Estimated by a model fitted to DFT

the body-centered tetragonal In (110)/CsCl-type NdHg (100) interface was studied in estimated r2SCAN+rVV10, where its W_sep equals 2.2 J/m². Within estimated r2SCAN+rVV10, Fm-3m NbC(100) on Fm-3m SnTe(100) (remark: this method failed a lab check: work of separation) is found to have a W_sep of 1.02 J/m². Within estimated r2SCAN+rVV10, P6/mmm NdGa2(10-11) on Pnma Ir2Si(100) is found to have a W_sep of 3.89 J/m². the orthorhombic ScGe (001)/tetragonal Cu2HgGeS4 (110) interface was studied in estimated r2SCAN+rVV10 (remark: this method failed a lab check: work of separation), where its W_sep equals 1.89 J/m². the rhombohedral Bi2Te2Se (0001)/MoSi2-type OsAl2 (001) interface was studied in estimated r2SCAN+rVV10, where its W_sep equals 0.81 J/m². the monoclinic TaS3 (10-1)/orthorhombic Ca2Si (011) interface was studied in estimated r2SCAN+rVV10 (remark: this method failed a lab check: work of separation), where its W_sep equals 1.3 J/m². the palmierite-type Ba3V2O8 (01-12)/double perovskite Ca3WO6 (10-1) interface was studied in estimated r2SCAN+rVV10, where its W_sep equals 1.29 J/m². the FeB-type ZrGe (001)/hexagonal TaB2 (0001) interface was studied in estimated r2SCAN+rVV10, where its W_sep equals 3.82 J/m².